Surrogate-model predictions

Q: What does estimated r²SCAN+rVV10 give for Pmmn Ag3Sn(021) on Im-3m W(110)?
A: The work of interfacial separation is 3.1 J/m2.

Q: What does estimated r²SCAN+rVV10 give for Fm-3m LaSb(100) on I4/mmm In(101)?
A: The work of interfacial separation is 0.9 J/m2.

Q: What does estimated r²SCAN+rVV10 give for I41/amd CaCrO4(100) on I41/amd YVO4(100)?
A: The work of interfacial separation is 1.3 J/m2.

Task: estimate the estimated r²SCAN+rVV10 result for a Mg(0001)/Sr-terminated SrZrO3(101) (orthorhombic perovskite structure) stack (remark: this method failed a lab check: a work of adhesion's change between two substrates).
Answer: work of separation (WoS) 0.7 J/m2

Q: What does estimated r²SCAN+rVV10 give for Pnma Ru2Si(010) on Cmcm TiSi2(021)?
A: The work of interfacial separation is 3.9 J/m2.

Task: estimate the estimated r²SCAN+rVV10 result for the VP(10-10) (P6_3/mmc)/NdCd(100) (Pm-3m) interface.
Answer: work of interfacial separation 2.5 J/m2

Task: estimate the estimated r²SCAN+rVV10 result for the Sr3GeO(100) (Pnma)/BaTiO3(11-20) (R3m) interface.
Answer: work of interfacial separation 1 J/m2

Task: estimate the estimated r²SCAN+rVV10 result for the Cu(111) (Fm-3m)/HfS3(001) (P2_1/m) interface (remark: this method failed a lab check: work of separation).
Answer: work of interfacial separation 1.1 J/m2

Task: estimate the estimated r²SCAN+rVV10 result for Pm-3m TmAu(111) on Cmce Ga(111).
Answer: work of interfacial separation 2.5 J/m2

Q: What does estimated r²SCAN+rVV10 give for the HoHg(100) (Pm-3m)/ZrSi2(021) (Cmcm) interface?
A: The work of interfacial separation is 2.9 J/m2.

Q: What does estimated r²SCAN+rVV10 give for the Si(110) (Fd-3m)/Ca3SnO(110) (Pm-3m) interface?
A: The work of interfacial separation is 1.7 J/m2.

Q: What does estimated r²SCAN+rVV10 give for the LaRh2(111) (Fd-3m)/TbHg(110) (Pm-3m) interface?
A: The work of interfacial separation is 2.5 J/m2.

Q: What does estimated r²SCAN+rVV10 give for the WN(10-10) (P-6m2)/BeS(110) (F-43m) interface (remark: this method failed a lab check: work of separation)?
A: The work of interfacial separation is 0.4 J/m2.

Q: What does estimated r²SCAN+rVV10 give for the FePd(101) (P4/mmm)/Pt3Si(10-1) (C2/m) interface?
A: The work of interfacial separation is 3.3 J/m2.

Q: What does estimated r²SCAN+rVV10 give for the YRh2(111) (Fd-3m)/IrGe4(0001) (P3_121) interface?
A: The work of interfacial separation is 3.6 J/m2.

Task: estimate the estimated r²SCAN+rVV10 result for the Hf(10-11) (P6_3/mmc)/MoN(10-10) (P6_3mc) interface.
Answer: work of interfacial separation 4.6 J/m2

Task: estimate the estimated r²SCAN+rVV10 result for the MgCu2(111) (Fd-3m)/RhF3(0001) (R-3c) interface (remark: this method failed a lab check: work of separation).
Answer: work of interfacial separation 4.7 J/m2

Q: What does estimated r²SCAN+rVV10 give for the Ta2C(0001) (P-3m1)/GaN(0001)B (P6_3mc) interface (remark: this method failed a lab check: work of separation)?
A: The work of interfacial separation is 4.2 J/m2.

Q: What does estimated r²SCAN+rVV10 give for P63/m Nb3Se4(11-20) on R-3 CrGeTe3(0001) (remark: this method failed a lab check: work of separation)?
A: The work of interfacial separation is 0.3 J/m2.

Q: What does estimated r²SCAN+rVV10 give for the V3Ge(100) (Pm-3n)/NiAl(110) (Pm-3m) interface?
A: The work of interfacial separation is 3.4 J/m2.

Q: What does estimated r²SCAN+rVV10 give for the Tm(10-10) (P6_3/mmc)/Cu3Au(111) (Pm-3m) interface?
A: The work of interfacial separation is 3.1 J/m2.

Q: What does estimated r²SCAN+rVV10 give for the TiAl(110) (P4/mmm)/Sn(110) (I4_1/amd) interface?
A: The work of interfacial separation is 2 J/m2.

Q: What does estimated r²SCAN+rVV10 give for an Al(001)/SrF2(110) (fluorite structure) stack (remark: this method failed a lab check: a work of adhesion's change between two substrates)?
A: The work of separation (WoS) is 0.4 J/m2.

Q: What does estimated r²SCAN+rVV10 give for the InAs(110) (F-43m)/Na3OCl(110) (Pm-3m) interface?
A: The work of interfacial separation is 1 J/m2.

Q: What does estimated r²SCAN+rVV10 give for the TmAu(110) (Pm-3m)/FeNi3(111) (Pm-3m) interface?
A: The work of interfacial separation is 3.3 J/m2.

Q: What does estimated r²SCAN+rVV10 give for I4/mmm In(101) on I4/mmm Ba2ZrS4(001) (remark: this method failed a lab check: work of separation)?
A: The work of interfacial separation is 0.6 J/m2.

Q: What does estimated r²SCAN+rVV10 give for P4/mbm Hf3Si2(111) on P-3m1 CaI2(0001) (remark: this method failed a lab check: work of separation)?
A: The work of interfacial separation is 0.3 J/m2.

Q: What does estimated r²SCAN+rVV10 give for the Cr3C2(001) (Pnma)/Si(111) (Fd-3m) interface (remark: this method failed a lab check: work of separation)?
A: The work of interfacial separation is 3.4 J/m2.

Q: What does estimated r²SCAN+rVV10 give for the WSi2(001) (I4/mmm)/Lu(10-10) (P6_3/mmc) interface?
A: The work of interfacial separation is 3.6 J/m2.

Task: estimate the estimated r²SCAN+rVV10 result for Fm-3m Cu(111) on P-3m1 Co2AlSi2(0001).
Answer: work of interfacial separation 3.1 J/m2

Q: What does estimated r²SCAN+rVV10 give for the NiB(110) (Cmcm)/RbGeI3(110) (Pm-3m) interface (remark: this method failed a lab check: work of separation)?
A: The work of interfacial separation is 1.2 J/m2.

Q: What does estimated r²SCAN+rVV10 give for the Ti3SiC2(0001) (P6_3/mmc)/Ti3O(0001) (P-31c) interface?
A: The work of interfacial separation is 5.6 J/m2.